Surrogate-model predictions

| compound | method | remark | work of separation (WoS) [J m⁻²] |
|---|---|---|---|
| R-3 MgTiO3(10-14) on F-43m CuI(110) | estimated r²SCAN+rVV10 | - | 0.4 |
| P63/mmc Mg(10-11) on R-3m KYS2(10-14) | estimated r²SCAN+rVV10 | this method failed a lab check: work of separation | 0.5 |
| Ti(10-11) grown on NaInS2(10-14) | estimated r²SCAN+rVV10 | this method failed a lab check: work of separation | 2.8 |
| Pm-3n Nb3Te(110) on Pm-3m TiIr3(110) | estimated r²SCAN+rVV10 | - | 6.2 |
| Cmc21 WP2(021) on Pm-3m HoHg(100) | estimated r²SCAN+rVV10 | - | 3.5 |
| Fm-3m CaO(100) on I-43d Bi4Ge3O12(100) | estimated r²SCAN+rVV10 | - | 0.7 |
| Ta2N(10-10) grown on Na3Sb(10-10) | estimated r²SCAN+rVV10 | this method failed a lab check: work of separation | 1.2 |
| YB4(001) grown on CaSO4(010) | estimated r²SCAN+rVV10 | this method failed a lab check: work of separation | 1.2 |